Estimated by a model fitted to DFT

* monoclinic HfO2, interstitial C atom and Mn at a site normally held by Hf on neighbouring sites: estimated HSE06 (remark: shallow levels aren't counted) energy of the +4/+3 transition above the valence band top 0.27 eV